Machine-learning estimates, not calculations

fluorite-type calcium fluoride, vacancy-mediated chlorine diffusion on the fluorine sublattice, q=-1 by ML-predicted r²SCAN => migration barrier 2.74 eV
wurtzite zinc oxide, ruthenium diffusing interstitially, q=+3 by ML-HSE06 => migration barrier 1.38 eV
bixbyite scandium oxide, copper diffusing interstitially, q=+1 by estimated HSE06 => migration barrier 0.83 eV
YF3 (Pnma), Re migration by the interstitial mechanism, orthorhombic, charge +3 by ML-predicted HSE06 => migration barrier 2.19 eV
monoclinic zirconia, vanadium diffusing interstitially, q=+2 by estimated HSE06 => migration barrier 2.74 eV
Au (Fm-3m), Ge migration by the vacancy mechanism, fcc, on Au's site, paired with a vacancy of Au by ML-predicted r²SCAN => migration barrier 0.3 eV
Y2O3 (Ia-3), Mn migration by the interstitial mechanism, bixbyite, charge +1 by surrogate r²SCAN => migration barrier 0.77 eV
diamond-cubic germanium, rhenium diffusing interstitially, q=-1 by ML-predicted r²SCAN => migration barrier 1.01 eV
θ-alumina, vacancy-mediated copper diffusion on the aluminum sublattice, q=-5 by ML-r²SCAN => migration barrier 2.15 eV
HfZrO4 (Pc), B migration by the interstitial mechanism, ordered ferroelectric, charge +1 by ML-estimated r²SCAN => migration barrier 1.24 eV
GaSb (F-43m), S migration by the interstitial mechanism, zinc-blende, charge +2 by ML-estimated r²SCAN => migration barrier 1.02 eV
zinc-blende ZnTe, vacancy-mediated titanium diffusion on the zinc sublattice, q=0 by estimated HSE06 => migration barrier 1.44 eV
β-gallium oxide, antimony diffusing interstitially, q=-1 by ML-predicted r²SCAN => migration barrier 0.48 eV
fcc platinum, hydrogen diffusing interstitially by ML-estimated r²SCAN => migration barrier 0.58 eV
zinc-blende gallium arsenide, tungsten diffusing interstitially, q=+1 by ML-r²SCAN => migration barrier 1.13 eV
bixbyite indium oxide, helium diffusing interstitially, q=+2 by ML-estimated r²SCAN => migration barrier 1.1 eV
rhombohedral lanthanum aluminate, manganese diffusing interstitially, q=+1 by estimated r²SCAN => migration barrier 1.33 eV
zinc-blende boron arsenide, zirconium diffusing interstitially, q=+2 by estimated r²SCAN => migration barrier 2.52 eV
zinc-blende aluminum arsenide, sulfur diffusing interstitially, q=+2 by ML-HSE06 => migration barrier 1.43 eV
cuprite cuprous oxide, iron diffusing interstitially, q=+3 by ML-predicted HSE06 => migration barrier 0.57 eV
wurtzite aluminum nitride, titanium diffusing interstitially, q=+3 by ML-r²SCAN => migration barrier 2.17 eV
bcc tantalum, vacancy-mediated iron diffusion on the tantalum sublattice by estimated r²SCAN => migration barrier 1.21 eV
diamond-cubic carbon, oxygen diffusing interstitially, q=+2 by ML-HSE06 => migration barrier 4.44 eV
diamond-cubic silicon, aluminum diffusing interstitially, q=0 by surrogate r²SCAN => migration barrier 1.33 eV